A fitted model's guesses for known or invented materials.

Formula; Symmetry; System; Theory; Result
Cd4TeSe3; Pmm2; -; ML-r2SCAN+rVV10; electron effective mass 0.10 m0
orthorhombic InAlSrSe2S2; Cmcm, #63; (011) slab; ML-r2SCAN; surface energy σ 0.3 J/m2